Values estimated by a neural network for materials that may not exist (not calculations).

We ran ML-PBEsol + SOC on intermetallic Ti2IrPdGa2 (space group P-6m2) and found that its phonon-limited resistivity at 300 K is 66 μΩ cm.

When Fe12SiB5 (space group C2/m) is calculated with ML-PBEsol, the phonon-limited resistivity at 300 K is 53 μΩ cm.

When WRu2Ir (space group Pmm2) is calculated with ML-r²SCAN, the phonon-limited resistivity at 300 K is 14.8 μΩ cm.

We ran ML-r²SCAN on intermetallic Nb9Fe3Au10 (space group Cmmm) and found that its phonon-limited resistivity at 300 K is 42.8 μΩ cm.

We ran ML-PBEsol on palladium platinum germanide (PdPt3Ge2) (space group P4_2/nmc) and found that its phonon-limited resistivity at 300 K is 21.3 μΩ cm.

We ran ML-PBEsol on Fe3Sn (space group P63/mmc) and found that its phonon-limited resistivity at 300 K is 22.0 μΩ cm.

When Sr2Cu4NiMo2Pd8 (space group P1) is calculated with ML-r²SCAN, the phonon-limited resistivity at 300 K is 48 μΩ cm.

When Na4Ca2Au (space group P-3m1) is calculated with ML-r²SCAN, the phonon-limited resistivity at 300 K is 10.3 μΩ cm.

When intermetallic GdCuAl3 (space group I4mm) is calculated with ML-r²SCAN, the phonon-limited resistivity at 300 K is 14.7 μΩ cm.

When Hf3Nb2Ge2C3 (space group C2/m) is calculated with ML-r²SCAN, the phonon-limited resistivity at 300 K is 33.5 μΩ cm.

We ran ML-r²SCAN on HfMgZr5C4N (space group P4_2/mnm) and found that its phonon-limited resistivity at 300 K is 28.5 μΩ cm.

We ran ML-r²SCAN on intermetallic LaCa2Pd5 (space group I4/mmm) and found that its phonon-limited resistivity at 300 K is 10.4 μΩ cm.